Neural-network predictions (not first-principles results).

amorphous Ge23Ga8Se62S7 was studied in ML-r2SCAN+D3 (remark: a learned potential made the glass), where its estimated gap without tail states equals 1.68 eV.
amorphous Mg76As24 oxynitride with 18% N was studied in ML-r2SCAN (remark: a learned potential made the glass), where its estimated gap with tail states equals 2.77 eV.
Within ML-HSE06, glassy Si0.14As0.43Sb0.14Te0.07S0.22 (remark: a learned potential made the glass) is found to have an estimated gap without tail states of 1.80 eV.
Within ML-HSE06, glassy Si0.64Sc0.36O1.82 (remark: a learned potential made the glass) is found to have an estimated gap with tail states of 5.61 eV.
Within ML-r2SCAN+D3, glassy Ge0.1As0.23Sb0.17Te0.39Se0.11 (remark: a learned potential made the glass) is found to have an estimated gap without tail states of 1.11 eV.
glassy Ge0.69Y0.31O1.845 was studied in ML-r2SCAN (remark: a learned potential made the glass), where its estimated gap with tail states equals 3.76 eV.
Within ML-HSE06, glassy Ge0.19Si0.27Sb0.05Se0.49 (remark: a learned potential made the glass) is found to have an estimated gap without tail states of 2.08 eV.
Within ML-r2SCAN+D3, glassy Se0.6As0.4 (remark: a learned potential made the glass) is found to have an estimated gap without tail states of 1.69 eV.
Within ML-HSE06, glassy SiScLaOxNy (Si:Sc:La = 56:25:19, O:N = 75:25) (remark: a learned potential made the glass) is found to have an estimated gap with tail states of 4.43 eV.
amorphous Sb97Mg3 oxynitride with 15% N was studied in ML-HSE06 (remark: a learned potential made the glass), where its estimated gap with tail states equals 2.89 eV.
amorphous La71Si29 oxynitride with 8% N was studied in ML-r2SCAN (remark: a learned potential made the glass), where its estimated gap with tail states equals 3.59 eV.
Within ML-HSE06, amorphous Si40Ta27Al23Y10 oxide (remark: a learned potential made the glass) is found to have an estimated gap with tail states of 5.10 eV.